Calculated results with some random noise added

approximate HSE06 run on β-Si3N4, first-neighbour pair formed by an interstitial O atom and the Mg-on-Si substitution (remark: the host may rearrange around Mg_Si–O_i(-4); Mg_Si–O_i(-4) may not be converged; Mg_Si–O_i can rearrange into a lower defect; the host may rearrange around O_i(-2)) finished: energy gain upon Mg_Si(-2) + O_i(-2) → Mg_Si–O_i(-4) = -1.34 eV
approximate HSE06 run on monoclinic ZrO2, complex of a fluorine interstitial and interstitial hydrogen (remark: F_i–H_i can rearrange into a lower defect) finished: +1/0 thermodynamic level below the CBM = 4.27 eV
approximate HSE06 run on litharge-type SnO, O monovacancy directly beside one K atom in place of a host Sn atom finished: charge-conserving binding energy for K_Sn(-1) + v_O(+2) → K_Sn–v_O(+1) = 0.65 eV
approximate HSE06 run on CuAu-I ordered InGaAs2, S on As's site next to a vacancy of Ga, an ordered alloy (remark: S_As–v_Ga(0) may not be converged; v_Ga can rearrange into a lower defect) finished: binding energy when E_F lies at the valence band's top = 0.65 eV
approximate HSE06 run on rhombohedral LaAlO3 (space group R-3c), nearest-neighbour pair of N at a site normally held by O and Si substituting for Al (remark: N_O–Si_Al(+5) may not be converged) finished: binding energy at E_F = the valence band's top = -0.14 eV
approximate r2SCAN run on InGaZnO4, Sn atom at an interstitial site [+2], ordered crystalline (remark: r2SCAN's barrier changed by -0.48 eV from the smaller supercell to the larger, so it may not be converged in the cell's size; In r2SCAN a form with the displaced host atom further from the guest, or the host further rearranged, lies up to 0.3 eV below the lowest compact form) finished: migration barrier (along [0 1 0]) = 1.12 eV
approximate HSE06 run on β-Ga2O3 (space group C2/m), Zr on the Ga site paired with a missing O atom finished: thermodynamic charge transition level (+1/0) from the valence band = 4.73 eV
approximate HSE06 run on wurtzite GaN, C_Ga-C_Ga pair finished: +2/+1 ionization level above the VBM = 2.42 eV
approximate r2SCAN run on Au (space group Fm-3m), Mn migration by the vacancy mechanism, fcc, on Au's site, paired with a vacancy of Au finished: migration energy (in all three dimensions) = 0.38 eV
approximate HSE06 run on cubic GaAs, Ga_As-Li_i pair finished: binding energy (positive if they attract) (Fermi level at mid-gap) = 0.76 eV
approximate r2SCAN run on rutile TiO2, vacancy-assisted Ga on Ti sites (with V_Ti) in the -5 charge state (remark: The guest and the vacancy have formal charges of one sign, so they may repel, and be kept together only by the definition) finished: rate-limiting migration barrier (within the (0 0 1) plane) = 1.7 eV
approximate HSE06 run on α-Al2O3, C atom occupying an Al site paired with C at an Al site (remark: the host may rearrange around C_Al–C_Al(0); C_Al–C_Al(0) may not be converged) finished: neutral-state association energy = 5.34 eV
approximate r2SCAN run on BN, Sn interstitial carrying total charge +2, hexagonal finished: migration barrier (within the (0 0 1) plane) = 0.4 eV
approximate HSE06 run on MgO (space group Fm-3m), Br_i carrying total charge -1, rock-salt finished: rate-limiting migration barrier (in all three dimensions) = 1.98 eV
approximate HSE06 run on wurtzite AlN, Si substituting for Al beside Ge substituting for Al finished: CBM-referenced depth of ε(0/-2) = 0.22 eV
approximate r2SCAN run on ZnO, C atom at an interstitial site, q = +2, wurtzite finished: diffusion barrier (within the (0 0 1) plane) = 0.41 eV
approximate r2SCAN run on C, -1 state of As_int, diamond-cubic (remark: The program warned of excitonic_instability at the lowest form or on the highest hop, so an electronic state may not be the lowest; At the highest saddle the closed shell isn't the lowest electronic state; If the spin changes on the way, to 2 unpaired electrons, the barrier in r2SCAN could be as low as 7.31 eV; If the spin changes on the way, to 2 unpaired electrons, the barrier in HSE06 could be as low as 7.57 eV) finished: migration barrier (in all three dimensions) = 8.41 eV
approximate HSE06 run on polar orthorhombic HfO2, Ta on Hf's site next to Y on Hf's site (remark: some electrons of Ta_Hf–Y_Hf(-3) may be the host's own) finished: transition level below conduction band (-1/-3) = 0.65 eV
approximate r2SCAN run on GeO2 (space group P3121), Mg migration by the interstitial mechanism, α-quartz, charge +2 finished: migration barrier (along [0 0 1]) = 0.29 eV
approximate r2SCAN run on HfSiO4, -1 state of As on interstitial sites, zircon-type finished: hopping barrier for long-range diffusion (along [0 0 1]) = 0.75 eV
approximate HSE06 run on cubic CaF2, O_F-V_F pair finished: charge-neutral pair binding energy = 4.15 eV
approximate HSE06 run on rutile SnO2 (space group P42/mnm), substitutional In on the Sn sublattice finished: +1/0 level, VBM-referenced = 0.55 eV
approximate HSE06 run on zinc-blende GaP, interstitial Li carrying total charge +1 finished: migration energy (in all three dimensions) = 0.66 eV
approximate r2SCAN run on WSe2, +1 state of diffusing B interstitials, bulk 2H finished: kinetic barrier to long-range diffusion (within the (0 0 1) plane) = 0.67 eV
approximate HSE06 run on diamond cubic Si (space group Fd-3m), nearest-neighbor pair of a C atom occupying a Si site and Au substituting for Si finished: binding energy for Au_Si(-1) + C_Si(0) → Au_Si–C_Si(-1) = 0.68 eV
approximate HSE06 run on orthorhombic Si2N2O, nearest-neighbour configuration of N at a site normally held by O and the H_i defect finished: stabilization energy of the pair in N_O(0) + H_i(+1) → N_O–H_i(+1) = 0.78 eV
approximate HSE06 run on AlAs (space group F-43m), Br on interstitial sites carrying total charge -1, zinc-blende finished: rate-limiting migration barrier (in all three dimensions) = 1.12 eV
approximate HSE06 run on ZB InP, N on P's site next to Sn on In's site finished: CBM-referenced depth of ε(+1/0) = 0.2 eV
approximate r2SCAN run on YF3, Sn atom at an interstitial site in the 0 charge state, orthorhombic finished: migration barrier (along [0 1 0]) = 1.46 eV
approximate HSE06 run on SiC (space group P63mc), vanadium migration by the interstitial mechanism, 4H, charge 0, unpaired electrons: 1 (remark: The lowest form's or the saddle's largest moves, in the smaller cell and then in HSE06, add up to over 0.8 Å, so HSE06's value is less sure) finished: Em in the (0 0 1) plane = 2.69 eV
approximate r2SCAN run on La2O3 (space group P-3m1), Be interstitial, q = +2, hexagonal (remark: The lowest form's or the saddle's largest moves, in the smaller cell and then in HSE06, add up to over 0.8 Å, so HSE06's value is less sure) finished: long-range migration barrier (within the (0 0 1) plane) = 0.53 eV
approximate HSE06 run on low quartz (SiO2), Ga_Si-Na_i complex (remark: the host may rearrange around Ga_Si–Na_i(-2); Ga_Si–Na_i(-2) may not be converged; some electrons of Ga_Si–Na_i(-2) may be the host's own) finished: energy of the 0/-2 transition below the conduction band bottom = 0.43 eV